ML-r²SCAN+rVV10 with HSE06 band edges predicts that a Cl dopant on an O site in PbO (lead monoxide) (P4/nmm, No. 129) (under the most favorable growth conditions for the defect) (remark: further charges may be stable) has a defect formation energy with EF halfway between the VBM and CBM of 1.52 eV.
ML-r²SCAN with HSE06 band edges gives Mg on S's site in MgZn3S4 (R3m) (in the growth that favours it most) (remark: further charges may be stable) a defect formation energy with EF halfway between the VBM and CBM of 2.81 eV.
an ML model of the study of a defect (r²SCAN, against HSE06's band edges) predicts that a Bi dopant on a Sn site in Ca₂SnGeP₄ (I4̄, No. 82) (remark: further charges may be stable) has a formation energy of the defect with the Fermi level at mid-gap, under growth conditions that favour it of 1.41 eV.
an ML model of the study of a defect (r²SCAN, against HSE06's band edges) predicts that interstitial Zn in HfZrO4 (P-4m2) (remark: further charges may be stable) has a formation energy of the defect with the Fermi level at mid-gap, under growth conditions that favour it of 1.68 eV.
ML-r²SCAN with HSE06 band edges predicts that a Ge dopant on an As site in Ca₅Ga₂As₆ (Pbam, No. 55) (under the most favorable growth conditions for the defect) (remark: further charges may be stable) has a defect formation energy with EF halfway between the VBM and CBM of 0.55 eV.
ML-r²SCAN with HSE06 band edges predicts that Ni on In's site in Cu2HgIn2S5 (Cm) (in the growth that favours it most) (remark: further charges may be stable) has a defect formation energy with EF halfway between the VBM and CBM of 0.49 eV.
ML-r²SCAN with HSE06 band edges predicts that a W monovacancy in In₆SiWSe₈ (P1̄, No. 2) (under the most favorable growth conditions for the defect) (remark: further charges may be stable) has a defect formation energy with EF halfway between the VBM and CBM of 1.34 eV.
ML-r²SCAN with HSE06 band edges gives Cr on Cd's site in Cd2Si2AsP3 (C2) (in the growth that favours it most) (remark: further charges may be stable) a defect formation energy with EF halfway between the VBM and CBM of 0.89 eV.
ML-r²SCAN+rVV10 with HSE06 band edges predicts that Te vacancy in C4Te3S (P-1) (in the growth that favours it most) (remark: further charges may be stable) has a defect formation energy with EF halfway between the VBM and CBM of 1.82 eV.
ML-r²SCAN with HSE06 band edges predicts that a Cl dopant on a S site in tetragonal cuprous sulfide (under the most favorable growth conditions for the defect) (remark: further charges may be stable) has a defect formation energy with EF halfway between the VBM and CBM of 1.18 eV.
ML-r²SCAN+rVV10 with HSE06 band edges gives Br on Se's site in Ge4Se9 (Pca21) (in the growth that favours it most) (remark: further charges may be stable) a defect formation energy with EF halfway between the VBM and CBM of 1.47 eV.
ML-r²SCAN with HSE06 band edges predicts that a Pb dopant on a Bi site in AgBiO₂ (R3̄m, No. 166) (under the most favorable growth conditions for the defect) (remark: further charges may be stable) has a defect formation energy with EF halfway between the VBM and CBM of 0.14 eV.
ML-r²SCAN with HSE06 band edges gives an O monovacancy in Gd₃B₅O₁₂ (Pmna, No. 53) (under the most favorable growth conditions for the defect) (remark: further charges may be stable) a defect formation energy with EF halfway between the VBM and CBM of 1.23 eV.
an ML model of the study of a defect (r²SCAN, against HSE06's band edges) predicts that a H interstitial in Zr₂ON₂ (C2/m, No. 12) (remark: further charges may be stable) has a formation energy of the defect with the Fermi level at mid-gap, under growth conditions that favour it of 0.49 eV.
ML-r²SCAN+rVV10 with HSE06 band edges predicts that an I dopant on a Te site in Cu₂InAlTe₄ (I4̄2m, No. 121) (under the most favorable growth conditions for the defect) (remark: further charges may be stable) has a defect formation energy with EF halfway between the VBM and CBM of 1.08 eV.
an ML model of the study of a defect (r²SCAN, against HSE06's band edges) predicts that a H interstitial in BaSrTi₂O₆ (BST50) (R3m, No. 160) (remark: further charges may be stable) has a formation energy of the defect with the Fermi level at mid-gap, under growth conditions that favour it of 0.53 eV.
ML-r²SCAN with HSE06 band edges predicts that a Ge dopant on a P site in CaSiP₂ (C2/c, No. 15) (under the most favorable growth conditions for the defect) (remark: further charges may be stable) has a defect formation energy with EF halfway between the VBM and CBM of 1.17 eV.
ML-r²SCAN with HSE06 band edges predicts that Cu vacancy in CuRhO2 (R-3m) (in the growth that favours it most) (remark: further charges may be stable) has a defect formation energy with EF halfway between the VBM and CBM of 0.46 eV.
ML-r²SCAN+rVV10 with HSE06 band edges gives Zn on In's site in AgCdInSe3 (Cm) (in the growth that favours it most) (remark: further charges may be stable) a defect formation energy with EF halfway between the VBM and CBM of 0.38 eV.
an ML model of the study of a defect (r²SCAN, against HSE06's band edges) gives a Cr dopant on a Na site in NaAlGeO₄ (I4̄, No. 82) (remark: further charges may be stable) a formation energy of the defect with the Fermi level at mid-gap, under growth conditions that favour it of 1.50 eV.
ML-r²SCAN with HSE06 band edges gives a P dopant on a S site in CuGa₂AsS₂ (I4̄m2, No. 119) (under the most favorable growth conditions for the defect) (remark: further charges may be stable) a defect formation energy with EF halfway between the VBM and CBM of 0.75 eV.
an ML model of the study of a defect (r²SCAN+rVV10, against HSE06's band edges) gives a Nd dopant on a Pd site in AgBiPdS₃ (P2₁2₁2₁, No. 19) (remark: further charges may be stable) a formation energy of the defect with the Fermi level at mid-gap, under growth conditions that favour it of 1.56 eV.
ML-r²SCAN+rVV10 with HSE06 band edges predicts that a Te monovacancy in AgMg₂GaTe₄ (P2₁/c, No. 14) (under the most favorable growth conditions for the defect) (remark: further charges may be stable) has a defect formation energy with EF halfway between the VBM and CBM of 2.42 eV.
an ML model of the study of a defect (r²SCAN+rVV10, against HSE06's band edges) predicts that a Cu interstitial in Pb₂SbI (R3̄m, No. 166) (remark: further charges may be stable) has a formation energy of the defect with the Fermi level at mid-gap, under growth conditions that favour it of 1.27 eV.
ML-r²SCAN with HSE06 band edges predicts that an Y dopant on a Ba site in Ba₇Zr(BO₃)₆ (R3̄, No. 148) (under the most favorable growth conditions for the defect) (remark: further charges may be stable) has a defect formation energy with EF halfway between the VBM and CBM of -0.60 eV.
ML-r²SCAN+rVV10 with HSE06 band edges predicts that interstitial Se in ZnSe (P63mc) (in the growth that favours it most) (remark: further charges may be stable) has a defect formation energy with EF halfway between the VBM and CBM of 2.28 eV.
an ML model of the study of a defect (r²SCAN, against HSE06's band edges) gives a H interstitial in La₃Ga₅O₁₂ (lanthanum gallium garnet) (Ia3̄d, No. 230) (remark: further charges may be stable) a formation energy of the defect with the Fermi level at mid-gap, under growth conditions that favour it of 0.38 eV.
an ML model of the study of a defect (r²SCAN, against HSE06's band edges) gives Li on Zn's site in Zn2SiO4 (R-3) (remark: further charges may be stable) a formation energy of the defect with the Fermi level at mid-gap, under growth conditions that favour it of 0.85 eV.
ML-r²SCAN with HSE06 band edges gives a vanadium dopant on a Ca site in orthorhombic dicalcium germanide (under the most favorable growth conditions for the defect) (remark: further charges may be stable) a defect formation energy with EF halfway between the VBM and CBM of 1.26 eV.
ML-r²SCAN with HSE06 band edges gives Y on Ac's site in Ac2Si2O7 (P-1) (in the growth that favours it most) (remark: further charges may be stable) a defect formation energy with EF halfway between the VBM and CBM of 0.37 eV.
ML-r²SCAN with HSE06 band edges gives Pt on Mg's site in Mg3BeSe4 (P-43m) (in the growth that favours it most) (remark: further charges may be stable) a defect formation energy with EF halfway between the VBM and CBM of 1.95 eV.
ML-r²SCAN+rVV10 with HSE06 band edges predicts that a Se monovacancy in Cs₂Y₂Te₃Se (P3m1, No. 156) (under the most favorable growth conditions for the defect) (remark: further charges may be stable) has a defect formation energy with EF halfway between the VBM and CBM of 0.15 eV.